Learned estimates of DFT results for possibly hypothetical materials

crystal & theory & remark & estimated optical band gap Eg from the Tauc plot [eV] \\
\hline
amorphous Si61B19P15Al5 oxide & ML-r²SCAN with HSE06's shift & a learned potential made the glass; this method failed a lab check & 7.84 \\